{"formula": "CdS", "sg": "F-43m", "case": "N on S's site", "xc": "ML-r2SCAN+rVV10 with HSE06 band edges", "remark": "further charges may be stable", "transition level above valence band (0/-1) [eV]": 0.6}
{"formula": "I3 N1 Sr3", "sg": "C222", "xc": "ML-r2SCAN", "bulk modulus [GPa]": 25}
{"formula": "GaAs1−xSbx (x = 0.875)/InP1−xSbx (x = 0.125) interface, coherently strained to (001)-oriented GaAs", "xc": "ML-HSE06 + spin-orbit coupling", "remark": "this method failed a lab check", "electron barrier from the first layer into the second [eV]": -0.4}
{"formula": "ordered Mg0.8Zn0.2Se", "sg": "I-4", "case": "temperature: 300", "xc": "ML-r2SCAN+rVV10", "mean lattice thermal conductivity with one isotope of each element at 300 K by the Boltzmann equation in r2SCAN [W/(m K)]": 15}
{"formula": "Au3 Ti1", "sg": "Pm-3m", "xc": "ML-r2SCAN", "resistivity at 300 K [μΩ cm]": 33}
{"formula": "CeO2(110) [Fm-3m]/SiC(110) [F-43m]", "xc": "ML-r2SCAN+rVV10 with HSE06 band edges", "valence offset (film less substrate) [eV]": -1.6}
{"formula": "Ba2 Ge1 O4", "sg": "I4/mmm", "case": "(001) facet, from the bulk band edges", "xc": "ML-HSE06", "ionization potential [eV]": 3.9}
{"formula": "In2 O4 Sr1", "sg": "Fddd", "case": "Sn atom occupying an In lattice site", "xc": "ML-r2SCAN+rVV10 with HSE06 band edges", "remark": "further charges may be stable", "transition level above valence band (0/-1) [eV]": 3.4}
{"formula": "HfRu(110) [Pm-3m] with a Zn3P2(001) [P4_2/nmc] overlayer", "xc": "ML-r2SCAN+rVV10", "remark": "this method failed a lab check", "work of separation [J/m²]": 2.5}
{"formula": "Rh1 Sn3", "sg": "Cmce", "case": "neutral Sn vacancy, in the tin-rich limit", "xc": "ML-r2SCAN", "defect formation energy [eV]": 1.1}
{"formula": "Mg8Au2Ga", "sg": "C2/m", "xc": "ML-r2SCAN", "plasma frequency [eV]": 5.6}
{"formula": "Al1 B2 Gd1 O6", "sg": "Ibam", "xc": "ML-HSE06", "estimated band gap [eV]": 6.6}